Estimates, from a fitted model

For each compound: ML-estimated dielectric constant ε_∞; ML-estimated band gap [eV]; ML-estimated Debye θ [K]; ML-estimated volume per atom [Å³]; ML-estimated static dielectric constant
Sr8Sb4H2O: 7.7, 1.20, 232, 28.9, 18.1
In0.63Ga0.37As: 11.9, 0.65, 266, 25.9, 14.5
NaSmPtO4: 4.63, 2.13, 349, 13.01, 13.4
Sr6TeSe5: 4.82, 3.65, 247, 31.3, 9.8
Y2MnTiO6: 4.60, 2.10, 514, 11.82, 25.4
diholmium triselenide: 6.8, 2.01, 228, 27.1, 15.3
NaScCuF6: 2.01, 4.42, 405, 12.69, 6.4
TlSbTeSe2: 15.4, 0.70, 141, 29.4, 66